Properties predicted by machine learning for materials that may not exist (not first-principles results):

With ML-DFT (r2SCAN), we obtain for CoCrErSi₂ (space group #67) (remark: 4f levels left out) an estimated E_gap of 0.00 eV.
Calculations on KNbTeO6 (space group P-31c) with ML-DFT (r2SCAN) yield an estimated E_gap of 2.73 eV.
Calculations on RuPrCl₇ (space group #17) with ML-r²SCAN+rVV10 (remark: 4f levels left out) yield an estimated E_gap of 0.53 eV.
With ML-DFT (r2SCAN), we obtain for Pb₉Mo₄Ti₁₈C₁₄ (space group #59) an estimated E_gap of 0.00 eV.